Estimates, from a fitted model

For each compound: ML-estimated formation enthalpy [eV/atom]; ML-estimated elastic modulus [gigapascals]; ML-estimated volume per atom [Å³]; ML-estimated Debye temperature θ_D [K]
LiMgH3 | -0.32, 85, 9.34, 754
BeSeS | -0.69, 103, 16.56, 396
KAs2F7 | -2.4, 20.3, 16.37, 204
BaZnN3 | -0.32, 78, 16.47, 299
Nb6Cd2 | 0.05, 114, 18.46, 232
Cu3O | -0.35, 95, 12.55, 293
Cs2SnI0.71Cl5.29 | -1.7, 14.1, 32.8, 127
HfAl1.21Zn1.79 | -0.43, 183, 16.54, 380
Cs3RbMnH6 | -0.28, 18.6, 24.3, 154
Ag6As4S9 | -0.16, 32.9, 21.0, 181
V2O7 | -1.7, 35.8, 14.75, 300
CsSnH3 | -0.13, 15.1, 23.4, 148
BeMnCl6 | -1.3, 24.2, 23.2, 227
Ba2GeTe4 | -1.2, 28.3, 37.1, 143
HfP1.94Pt1.06 | -1.0, 176, 15.97, 297
Mn2W3O8 | -2.0, 171, 11.51, 384
Rb3AlN2 | -0.42, 35.4, 22.7, 207
Zr14Co51 | -0.29, 202, 13.09, 388
Hf4Pb [P63/mmc] | -0.25, 130, 22.1, 204
OGa | -2.0, 102, 14.67, 375
K3WO3N | -1.8, 32.9, 19.80, 232
Ga4C3 | 0.16, 219, 12.69, 522
Ti3Se [Pm-3m] | -0.70, 145, 16.45, 343
FeHo6O18Si4 | -3.5, 174, 12.29, 471
LaSeO3 [R3c] | -2.5, 89, 15.11, 320
Cs6Mg2SnCl14 | -2.1, 20.8, 31.4, 166
Zr2Mn3Si | -0.52, 214, 15.26, 437
Hf5Pb3 | -0.36, 106, 22.6, 181
Mo2Nd | 0.08, 98, 20.3, 227
Fe2Ag3BiSe5 | -0.29, 45.5, 22.0, 169
LiBrO4 | -0.41, 38.8, 12.71, 303
Li3InS3 | -1.3, 51, 19.74, 334